Learned estimates of DFT results for possibly hypothetical materials (not first-principles results)

With ML-r2SCAN+rVV10, we obtain for vanadium disulfide/1L α-In2Se3 (tetrahedral indium down) a unrelaxed work of separation of 0.25 J/m².

Calculations on palladium(110)/1L titanium trisulfide with ML-r2SCAN+rVV10 yield a unrelaxed work of separation of 1.84 J/m².

Calculations on tungsten(100)/1L tungsten diselenide with ML-r2SCAN+rVV10 yield a unrelaxed work of separation of 1.60 J/m².

Calculations on monolayer phosphorene on Ir(100) with ML-r2SCAN+rVV10 yield a unrelaxed work of separation of 4.62 J/m².

Calculations on ruthenium aluminide (110)/1L titanium trisulfide with ML-r2SCAN+rVV10 yield a unrelaxed work of separation of 3.17 J/m².

With ML-r2SCAN+rVV10, we obtain for cobalt disilicide (110)/1L arsenene a unrelaxed work of separation of 1.34 J/m².

With ML-r2SCAN+rVV10, we obtain for ruthenium aluminide (110)/1L tin diselenide a unrelaxed work of separation of 4.93 J/m².

With ML-r2SCAN+rVV10, we obtain for monolayer GaSe on PtTe a unrelaxed work of separation of 0.28 J/m².

With ML-r2SCAN+rVV10, we obtain for zirconium ditelluride/1L phosphorene a unrelaxed work of separation of 0.28 J/m².

Calculations on niobium nitride (100)/1L bismuth oxyiodide with ML-r2SCAN+rVV10 yield a unrelaxed work of separation of 0.69 J/m².

With ML-r2SCAN+rVV10, we obtain for Cu3Au(111)/1L tungsten diselenide a unrelaxed work of separation of 0.69 J/m².

Calculations on AuIn2(111)/1L germanium selenide with ML-r2SCAN+rVV10 yield a unrelaxed work of separation of 0.65 J/m².